Estimated by a model fitted to DFT

Task: estimate the estimated r2SCAN+rVV10 result for FePt(001) [P4/mmm] on top of Mo₅Si₃(100) [I4/mcm].
Answer: work of interfacial separation 5.12 J/m²

Task: estimate the estimated r2SCAN+rVV10 result for Fm-3m ZrB12(111) on Pm-3m TmMg(100).
Answer: work of interfacial separation 4.39 J/m²